crystal  method  remark  work of separation [J/m²]
Sc(0001) on BaSO4(100) (baryte structure)  ML-r2SCAN+rVV10  this method failed a lab check  1.13
interface between thallium(0001) and monazite-structured lanthanum phosphate (010)  ML-r2SCAN+rVV10  this method failed a lab check  0.36